{"formula": "In0.1875Ga0.8125As/Al0.1875Ga0.8125As0.75P0.25 on InP(001)", "xc": "ML-HSE06 + spin-orbit coupling", "remark": "this method failed a lab check", "electron barrier from the first layer into the second layer [eV]": 0.40}
{"formula": "InxGa1−xAs (x = 0.5625)–InxGa1−xP (x = 0.875) heterointerface, (001) orientation, at the in-plane lattice constant of In0.375Al0.625As", "xc": "ML-HSE06 + spin-orbit coupling", "remark": "this method failed a lab check", "electron barrier from the first layer into the second layer [eV]": 0.34}
{"formula": "In0.9375Al0.0625As0.875Sb0.125–In0.4375Ga0.5625As0.0625Sb0.9375 heterointerface, (001) orientation, at the in-plane lattice constant of GaP0.375Sb0.625", "xc": "ML-HSE06 + spin-orbit coupling", "remark": "this method failed a lab check", "electron barrier from the first layer into the second layer [eV]": 0.66}
{"formula": "ZnO/In0.1875Al0.6875Ga0.125N on GaN(0001)", "xc": "ML-HSE06 + spin-orbit coupling", "remark": "this method failed a lab check", "electron barrier from the first layer into the second layer [eV]": 0.61}
{"formula": "In0.625Al0.375As0.5625P0.4375–AlAs1−xSbx (x = 0.5) heterointerface, (001) orientation, at the in-plane lattice constant of GaSb", "xc": "ML-HSE06 + spin-orbit coupling", "remark": "this method failed a lab check", "electron barrier from the first layer into the second layer [eV]": 0.42}
{"formula": "In0.1875Al0.25Ga0.5625N–In0.0625Al0.8125Ga0.125N heterointerface, (10−10) orientation, at the in-plane lattice constant of GaN", "xc": "ML-HSE06 + spin-orbit coupling", "remark": "this method failed a lab check", "electron barrier from the first layer into the second layer [eV]": 0.88}
{"formula": "InxGa1−xAs (x = 0.75)–AlAs1−xSbx (x = 0.25) heterointerface, (001) orientation, at the in-plane lattice constant of InP", "xc": "ML-HSE06 + spin-orbit coupling", "remark": "this method failed a lab check", "electron barrier from the first layer into the second layer [eV]": 0.84}
{"formula": "GaAs/In0.5625Al0.4375P on GaP(110)", "xc": "ML-HSE06 + spin-orbit coupling", "remark": "this method failed a lab check", "electron barrier from the first layer into the second layer [eV]": -0.30}
{"formula": "Si0.3125Ge0.6875/ZnS0.5Se0.125Te0.375 on Si(001)", "xc": "ML-HSE06 + spin-orbit coupling", "remark": "this method failed a lab check", "electron barrier from the first layer into the second layer [eV]": 0.19}
{"formula": "CdxMg1−xS (x = 0.875)–MgS heterointerface, (001) orientation, at the in-plane lattice constant of GaAs", "xc": "ML-HSE06 + spin-orbit coupling", "remark": "this method failed a lab check", "electron barrier from the first layer into the second layer [eV]": 1.34}
{"formula": "AlxGa1−xSb (x = 0.5)–InxAl1−xSb (x = 0.125) heterointerface, (001) orientation, at the in-plane lattice constant of InSb", "xc": "ML-HSE06 + spin-orbit coupling", "remark": "this method failed a lab check", "electron barrier from the first layer into the second layer [eV]": 0.33}
{"formula": "In0.25Al0.25Ga0.5P–In0.0625Al0.9375As0.9375P0.0625 heterointerface, (001) orientation, at the in-plane lattice constant of GaP", "xc": "ML-HSE06 + spin-orbit coupling", "remark": "this method failed a lab check", "electron barrier from the first layer into the second layer [eV]": -0.29}
{"formula": "ZnSe–GaAs1−xPx (x = 0.0625) heterointerface, (001) orientation, at the in-plane lattice constant of GaAs", "xc": "ML-HSE06 + spin-orbit coupling", "remark": "this method failed a lab check", "electron barrier from the first layer into the second layer [eV]": -0.08}
{"formula": "Si0.3125Ge0.65625Sn0.03125–Si1−xGex (x = 0.25) heterointerface, (001) orientation, at the in-plane lattice constant of Ge", "xc": "ML-HSE06 + spin-orbit coupling", "remark": "this method failed a lab check", "electron barrier from the first layer into the second layer [eV]": -0.48}
{"formula": "In0.25Al0.5625Ga0.1875As–AlxGa1−xAs (x = 0.625) heterointerface, (001) orientation, at the in-plane lattice constant of Al0.5Ga0.5As", "xc": "ML-HSE06 + spin-orbit coupling", "remark": "this method failed a lab check", "electron barrier from the first layer into the second layer [eV]": 0.05}
{"formula": "In0.25Ga0.75As0.75Sb0.25–GaSb heterointerface, (001) orientation, at the in-plane lattice constant of GaSb", "xc": "ML-HSE06 + spin-orbit coupling", "remark": "this method failed a lab check", "electron barrier from the first layer into the second layer [eV]": 0.70}
{"formula": "Al0.625Ga0.375As0.1875Sb0.8125–In0.25Al0.5625Ga0.1875As heterointerface, (001) orientation, at the in-plane lattice constant of InP", "xc": "ML-HSE06 + spin-orbit coupling", "remark": "this method failed a lab check", "electron barrier from the first layer into the second layer [eV]": -0.36}
{"formula": "GaAs1−xSbx (x = 0.5)–InAs1−xSbx (x = 0.0625) heterointerface, (110) orientation, at the in-plane lattice constant of GaSb", "xc": "ML-HSE06 + spin-orbit coupling", "remark": "this method failed a lab check", "electron barrier from the first layer into the second layer [eV]": -0.28}
{"formula": "InAs–Ga0.125Al0.875As0.25P0.75 heterointerface, (001) orientation, at the in-plane lattice constant of InP", "xc": "ML-HSE06 + spin-orbit coupling", "remark": "this method failed a lab check", "electron barrier from the first layer into the second layer [eV]": 0.55}
{"formula": "In0.0625Al0.9375P/Ge on In0.25Al0.75P(001)", "xc": "ML-HSE06 + spin-orbit coupling", "remark": "this method failed a lab check", "electron barrier from the first layer into the second layer [eV]": 0.37}
{"formula": "InxGa1−xAs (x = 0.625)–GaAs heterointerface, (001) orientation, at the in-plane lattice constant of In0.25Al0.75As", "xc": "ML-HSE06 + spin-orbit coupling", "remark": "this method failed a lab check", "electron barrier from the first layer into the second layer [eV]": 0.38}
{"formula": "Hg0.375Zn0.625S0.625Se0.375–AlAs heterointerface, (001) orientation, at the in-plane lattice constant of GaAs", "xc": "ML-HSE06 + spin-orbit coupling", "remark": "this method failed a lab check", "electron barrier from the first layer into the second layer [eV]": 0.87}
{"formula": "AlAs/Al0.625Ga0.375As on InP(001)", "xc": "ML-HSE06 + spin-orbit coupling", "remark": "this method failed a lab check", "electron barrier from the first layer into the second layer [eV]": 0.13}
{"formula": "CdS1−xTex (x = 0.0625)–ZnSe1−xTex (x = 0.1875) heterointerface, (110) orientation, at the in-plane lattice constant of InAs", "xc": "ML-HSE06 + spin-orbit coupling", "remark": "this method failed a lab check", "electron barrier from the first layer into the second layer [eV]": 0.34}